Read every value below as a machine-learned estimate of what the stated method would give, not as a calculation or measurement. Some random noise has been added.

The ML-estimated r²SCAN+rVV10 data give the work of separation after relaxation for the interface between Nb(110) and TiAl-ended antiperovskite-structured Ti3AlC(111) containing sulfur at a coverage of 0.54 ML (remark: this method has passed no lab check, and failed one on pairs that react) as 2.8 J/m^2.
Turning to the B2Te2V cluster in diamond cubic silicon, the ML-estimated hybrid DFT (HSE06) cluster binding energy (isolated neutral vacancy and dopants minus the neutral cluster) amounts to 7.39 eV.
Entry for a single gold interstitial bound to a cluster of three P substituted next to a vacancy in α-germanium (remark: all defects neutral): ML-estimated hybrid DFT (HSE06) interstitial trapping energy = about 4.6 eV.
For the E_bind (neutral pair from neutral constituents, positive if bound) for the Nb(La)–Mo(La) center in A-lanthanum(III) oxide, the ML-estimated hybrid DFT (HSE06) value is 0.4 eV.
The short answer is that the ML-estimated hybrid DFT (HSE06) association energy (neutral defects, energy cost of separating the pair) for a substitutional H impurity at the O site next to a substitutional Ag impurity at the Zr site in monoclinic ZrO2 (P2_1/c) is 1.99 eV.
Q: What is the ML-estimated DFT (r2SCAN) relaxed work of separation (impurity left on the energetically preferred surface) for the Nb(110)-on-Ta-ended TaN(0001) (tungsten carbide type) interface carrying 1.1e15 atoms/cm² of nitrogen (remark: not checked against measurements)? A: about 5.2 J/m^2.
The binding energy Eb for neutral defects (> 0 is attractive) obtained with ML-estimated hybrid DFT (HSE06) for a C_Zr-Sr_Hf pair in ordered Hf₀.₅Zr₀.₅O₂ (#7, ordered alloy) is 0.75 eV.
The short answer is that the ML-estimated hybrid DFT (HSE06) interstitial-to-cluster binding energy for diamond cubic Si containing an extra hydrogen atom between lattice sites attached to a vacancy whose nearest neighbours include one Be (remark: all defects neutral) is 2.62 eV.
Density functional theory with ML-estimated hybrid DFT (HSE06) puts the E<sub>b</sub> (positive means attraction) for neutral defects for C on B's site next to P on N's site in BN (F-43m) at 1.6 eV.
For Al3Sc(111) deposited over chlorine at an areal density of 1.7 nm^-2 on rutile-structured IrO2(110) (remark: not checked against measurements), the work of adhesion (energy per area to part the interface into relaxed surfaces, leaving the impurity where the energy is lower) expected from ML-estimated DFT (r2SCAN) is 3.10 J/m^2.
Here the pair binding energy for neutral defects (> 0 is attractive) for the Znᵢ-Bi_As complex in AsGa is given by ML-estimated hybrid DFT (HSE06) as 0.70 eV.
Going by ML-estimated DFT (r2SCAN), the segregation energy per atom (most stable interface position minus a position inside the semiconductor) for the tantalum interstitial where a-Lu0.8Nb0.2O1.7 meets Ge(100) (remark: an idealized interface; a learned potential made the glass) should be -4.1 eV.
Entry for the (Ca_Ge + F_O) complex in rutile germania (No. 136): ML-estimated hybrid DFT (HSE06) binding energy Eb (energy released on pairing) for neutral defects = 4.3 eV.
ML-estimated hybrid DFT (HSE06) predicts the vacancy-dopant cluster binding energy (amount by which the neutral cluster lies below all its isolated neutral parts) for the Be2SV cluster in diamond-cubic Ge (Fd-3m) to be about 3.60 eV.
Next is a pair made of a Fe substitutional and a Pt substitutional in α-germanium, where ML-estimated hybrid DFT (HSE06) puts the binding energy (positive if they attract) (between neutral defects) at 0.4 eV.
The predicted segregation energy (energy change on moving the dopant from inside the semiconductor to its most stable interface site) for hydrogen at an interstitial site at the boundary between Si(100) and a film of TiAl (remark: an idealized interface), using ML-estimated DFT (r2SCAN), is -0.86 eV.
For the segregation energy of one boron atom in place of a host Si atom at the boundary between Si(100) and a film of RhGe (remark: an idealized interface), ML-estimated DFT (r2SCAN) yields about -0.6 eV.
We report the ML-estimated hybrid DFT (HSE06) binding energy (neutral defects, energy released on pairing) for interstitial H next to interstitial Na in bixbyite In2O3 (Ia-3) as 0.2 eV.
